{"compound": "amorphous (Al2O3)0.299(SiO2)0.545(TiO2)0.156", "method": "ML-r2SCAN", "remark": "a learned potential made the glass", "energy of formation [eV atom⁻¹]": -3.03}
{"compound": "Pnma Sb2Se3(100) on Ia-3 In2O3(110)", "method": "ML-r2SCAN+rVV10", "remark": "this method failed a lab check", "work per unit area to separate the interface into two free surfaces [J m⁻²]": 0.66}
{"compound": "InMoF4(001) slab", "space_group": "Cmmm", "system": "from the bulk band edges", "method": "ML-r2SCAN+U", "E_vac − E_VBM [eV]": 5.26}
{"compound": "CaGe2", "space_group": "R-3m", "method": "ML-r2SCAN", "ω_p [eV]": 1.79}
{"compound": "ZrIr3 on AlGaAs2(110)", "method": "ML-r2SCAN with HSE06 band edges", "remark": "this method failed a lab check", "n-type Schottky barrier height [eV]": 0.76}
{"compound": "Cu2Zn", "space_group": "R3", "method": "ML-r2SCAN+rVV10", "modulus of rigidity (G) [GPa]": 45.9}
{"compound": "MgPt5Ga(100) slab", "space_group": "P4/mmm", "method": "ML-RPBE", "nitrogen adsorption energy calculated with the RPBE functional [eV]": 0.41}
{"compound": "CdIr2Te4", "space_group": "Fd-3m", "method": "ML-r2SCAN", "effective mass of holes [mₑ]": 1.26}
{"compound": "K3SnOF5", "space_group": "P21", "method": "ML-r2SCAN", "r2SCAN electronic dielectric constant": 2.09}
{"compound": "Mg3Ta4O12F2", "space_group": "C2/c", "method": "ML-HSE06", "estimated bandgap energy [eV]": 5.59}
{"compound": "Mg3InAlO6", "space_group": "R3m", "system": "I_O", "method": "ML-r2SCAN with HSE06 band edges", "remark": "further charges may be stable", "transition level ε(0/+) measured from the VBM [eV]": 4.01}
{"compound": "amorphous Nb1O1.52N0.65 on GaN", "method": "ML-r2SCAN with hybrid band edges", "remark": "a learned potential made the glass; this method failed a lab check", "electron barrier height [eV]": 0.18}
{"compound": "P63/mmc AlTi4N3(0001) on Pa-3 FeS2(100)", "method": "ML-r2SCAN+rVV10 with HSE06 band edges", "remark": "this method failed a lab check", "n-type Schottky barrier height [eV]": 0.34}
{"compound": "Al(110) (Fm-3m)/CaPtO3(010) (Cmcm) stack", "method": "ML-r2SCAN+rVV10", "remark": "this method failed a lab check", "work per unit area to separate the interface into two free surfaces [J m⁻²]": 5.15}
{"compound": "Zn3Sc7O13Cl", "space_group": "R3c", "method": "ML-r2SCAN", "enthalpy of formation [eV atom⁻¹]": -3.21}
{"compound": "ordered Sc0.125Ga0.875N", "space_group": "P-1", "system": "Ga_Sc–Sc_Ga double antisite, charge: 0", "method": "ML-r2SCAN", "swap energy ΔE_swap for two nearby atoms [eV]": -0.45}
{"compound": "In0.1875Al0.8125As0.375P0.625/InAsP (P fraction 0.1875), coherently strained to (001)-oriented InP", "method": "ML-HSE06 with spin–orbit coupling", "remark": "this method failed a lab check", "conduction-band offset (InAs0.8125P0.1875 minus In0.1875Al0.8125As0.375P0.625) [eV]": -0.58}
{"compound": "WO(P2O7)", "space_group": "C2/m", "system": "Ga_W", "method": "ML-HSE06", "remark": "further charges may be stable", "transition level ε(0/+) measured from the VBM [eV]": 0.82}
{"compound": "Sr(001) on top of NbN(001)", "method": "ML-r2SCAN+rVV10", "remark": "this method failed a lab check", "reversible work per unit area to separate the interface into two free surfaces [J m⁻²]": 1.08}
{"compound": "a-In0.9Ti0.1O1.55/GaAs interface", "method": "ML-r2SCAN with hybrid band edges", "remark": "a learned potential made the glass; this method failed a lab check", "electron barrier height [eV]": -1.06}
{"compound": "amorphous (In2O3)0.487(Al2O3)0.193(SnO2)0.319", "method": "ML-r2SCAN+rVV10", "remark": "a learned potential made the glass", "Young's modulus [GPa]": 118}
{"compound": "SrMn2O(PO4)2", "space_group": "C2", "system": "neutral V_Sr, Sr-rich", "method": "ML-r2SCAN+U", "defect formation energy [eV]": 10.39}
{"compound": "amorphous Si70K26Li4 oxide", "method": "ML-r2SCAN", "remark": "a learned potential made the glass", "ε_s": 5.44}
{"compound": "Y4AlS3", "space_group": "Cmmm", "method": "ML-r2SCAN+rVV10", "ω_p [eV]": 3.56}
{"compound": "CoSi2(110) (Fm-3m) on top of Gd2O3(110) (Ia-3)", "method": "ML-r2SCAN+rVV10 with HSE06 band edges", "remark": "this method failed a lab check; 4f levels left out", "n-type Schottky barrier height [eV]": 1.74}
{"compound": "amorphous (HfO2)0.744(Al2O3)0.163(MgO)0.093", "method": "ML-r2SCAN+rVV10", "remark": "a learned potential made the glass", "Young's modulus [GPa]": 152}
{"compound": "PdSb2(100) (Pa-3) on top of In4Se3(010) (Pnnm)", "method": "ML-r2SCAN+rVV10 with HSE06 band edges", "remark": "this method failed a lab check", "n-type Schottky barrier height [eV]": 0.40}
{"compound": "amorphous Si0.61Sr0.25La0.14O1.486N0.129", "method": "ML-r2SCAN", "remark": "a learned potential made the glass", "estimated energy gap including band tails [eV]": 3.85}
{"compound": "Rb6CaY4O10", "space_group": "P42/mnm", "method": "ML-r2SCAN", "static dielectric constant ε_0": 13.3}
{"compound": "β-(Al0.125Ga0.875)2O3/β-Lu2O3, coherently strained to (−201)-oriented β-Al0.75In0.5Ga0.75O3", "method": "an ML model of a dielectric-dependent hybrid with spin–orbit coupling", "remark": "this method failed a lab check", "valence-band offset (β-Al0.25Ga1.75O3 minus β-Lu2O3) [eV]": -0.56}
{"compound": "RbVB2O6(010) slab", "space_group": "Pmn21", "system": "from the bulk band edges", "method": "ML-r2SCAN", "E_vac − E_VBM [eV]": 6.90}
{"compound": "InScTe3(201) slab", "space_group": "Cc", "method": "ML-r2SCAN+rVV10", "surface energy [J m⁻²]": 0.41}